Neural-network predictions (not simulated directly):

We ran ML-r2SCAN on Ca$_2$AsVO$_7$ [Cm, #8] and found that its m$_e$* is 6 m0.
We ran ML-r2SCAN on the (010) surface of K2CaZn2Se4 [C2/m] and found that its γ$_{surf}$ is 0.4 J m⁻².
When substitutional phosphorus on the bromine site in IrTe$_6$Br$_3$ [R-3c, #167] is calculated with ML-r2SCAN+rVV10 with HSE06 band edges (remark: further charges may be stable), the (-1/0) defect level above the top of the valence band is 0.8 eV.
When PdCoO2 on Si(001), with segregated Be is calculated with ML-r2SCAN with HSE06 band edges (remark: this method failed a lab check), the n-type Schottky barrier is 0.4 eV.
When Bi2Fe4O9 [P42/ncm] is calculated with ML-r2SCAN, quasi-harmonic to first order, the average linear CTE at 300 K (r2SCAN) is 5 ppm/°C.
We ran ML-r2SCAN on LaNi$_2$Ga$_{10}$ [Fmmm, #69] and found that its plasma frequency is 4.9 eV.
When Ba$_3$WO$_6$ [Fm-3m, #225] is calculated with ML-GW (G0W0 from r2SCAN), the estimated E$_{gap}$ is 4.5 eV.
When a single Al ↔ In site swap in InAlO$_3$ [R32, #155] (charge: 0) is calculated with ML-r2SCAN, the antisite pair formation energy (nearby sites) is 0.9 eV.
We ran ML-r2SCAN+rVV10 on amorphous In$_{0.49}$Zn$_{0.25}$Ge$_{0.13}$Sn$_{0.13}$O$_{1.505}$ (remark: a learned potential made the glass) and found that its tensile modulus is 103 GPa.
When a-ZrO$_2$ with a crystalline InMo overlayer is calculated with ML-r2SCAN (remark: a learned potential made the glass), the W$_{sep}$ (unrelaxed) is 1.3 J m⁻².
We ran ML-r2SCAN on the (010) surface of Cs2BAu3F14 [C2] and found that its γ$_{surf}$ is 0.1 J m⁻².
We ran ML-HSE06 on NbAl5Si3PtO18 [P-1] and found that its estimated E$_{gap}$ is 3.9 eV.
We ran ML-r2SCAN on a film of NbPt$_2$ on ZnS(001) and found that its specific interface energy γ$_i$ is 1.5 J m⁻².
We ran ML-HSE06+D3 on Rb$_6$PbBr$_8$ [R-3, #148] and found that its ΔH$_f$ is -1.7 eV atom⁻¹.
We ran ML-r2SCAN on a (100)-oriented surface of TaPd$_2$Pt [Pmmn, #59] and found that its γ$_{surf}$ is 2.0 J m⁻².
We ran ML-r2SCAN on Ag$_3$ZrBe$_2$ [P4/mmm, #123] and found that its G-modulus is 46 GPa.